Values estimated by a neural network for known or invented materials

When calcium hydride bromide (CaHBr) (P4/nmm) is calculated with ML-r²SCAN and HSE06, the strongest infrared line is 859 cm-1.

We ran ML-DFT (r2SCAN) on Mg2MoH2I2O5 (Ima2) and found that its strongest infrared line is 1528 cm-1.